Estimates from a network trained on simulations for real and hypothetical materials (not simulated directly).

formula; symmetry; case; functional; remark; result
Bi4SnO7; P-3m1; -; ML-r2SCAN+rVV10; -; effective mass of holes in the a–b plane 1.44 m_e
LaAc2BiO4Te2; Cm; -; ML-r2SCAN+rVV10 shifted to the HSE06 gap; -; maximum theoretical PV efficiency for a 0.5-micrometer-thick absorber (direct absorption only) 19.1 %
orthorhombic Mn(CN₂)F; Cmcm, #63; -; ML-r²SCAN; -; molecular-field ordering temperature 195 K
triclinic C₉H₁₄CuF₃O₃Fe; P1̄, #2; -; ML-r²SCAN; -; band gap E_g neglecting spin-orbit coupling (r2SCAN) 2.70 eV
rhombohedral B₆N; R3̄m, #166; -; ML-HSE06; -; electronic polarizability 7.1 Å³ per formula unit
monoclinic FeSc₁₃; C2/m, #12; neutral vacant Fe site, Fe-rich chemical potentials; ML-r²SCAN; -; formation energy before geometry optimization 1.70 eV
tetragonal Sc₂Pt₂In; P4/mbm, #127; -; ML-r²SCAN; -; reflectance at a wavelength of 450 nm 47.6 %
monoclinic Zn₂InTaN₄; P2₁/c, #14; -; ML-r²SCAN; -; θ_D 398 K
Sc2Ga4Si2Sn4O21; P21/c; -; ML-r²SCAN; -; phonon free energy F_ph(200 K) 69.4 meV/atom
ZnGaPS; R3m; -; ML-r2SCAN shifted to the HSE06 gap; -; double refraction at long wavelengths 0.035
Sc2Ta4Zn3C3; C2/c; -; ML-r²SCAN; -; K/μ 1.68
triclinic ZnFe₄(AsO₄)₆; P1̄, #2; -; ML-r2SCAN+U; -; C12 32 GPa
Ca2HgO2Br2; C2/m; -; ML-r²SCAN; -; estimated dE_g/d ln V -0.48 eV
cubic Yb₇Al₁₄CuNi₁₀; P4₃32, #212; -; ML-r²SCAN; -; ρ_0 × λ 26.3 ×10⁻¹⁶ Ω m²
orthorhombic NbCrFe₂B₂; Cmmm, #65; -; ML-r²SCAN; -; spin polarisation of the current 8 %
trigonal Ba₂Fe₃O₃Te₂; P3̄m1, #164; -; ML-r²SCAN; -; average phonon frequency 184 cm-1
monoclinic InAl₂Sb₃; Cc, #9; -; ML-r2SCAN+rVV10 and r2SCAN; -; max. e31,f (clamped film) 0.086 C/m²
(110) monoclinic AlGaSnO₄F₂ surface; P2₁/c, #14; -; ML-r²SCAN; -; energy of occupied surface states above the valence band maximum 0.515 eV
trigonal TaPtS₅; P3̄, #147; neutral vacant Ta site, Ta-rich chemical potentials; ML-r²SCAN; -; formation energy before geometry optimization 7.2 eV
SrGa2O4; Fd-3m; Cu on Sr's site; ML-DD-RSH-CAM; further charges may be stable; E_CBM - E(0/−) 1.91 eV
cubic NiAl(110)/cubic CeO₂(111) interface; -; -; ML-r2SCAN+rVV10; -; interface dipole Δ 0.44 eV
triclinic Pd₂CuRh₈; P1̄, #2; -; ML-r²SCAN; -; absorption cross section per particle volume (C_abs/V) for a small sphere immersed in water, 700 to 1350 nm 1.54 μm²/μm³
orthorhombic Ca₆La₉InPd₂₀; Cmmm, #65; -; ML-r²SCAN; -; L* value 73.7
tetragonal Na₂Li₈O₅; I4/mmm, #139; -; ML-r²SCAN; -; electronic polarizability 13.0 Å³ per formula unit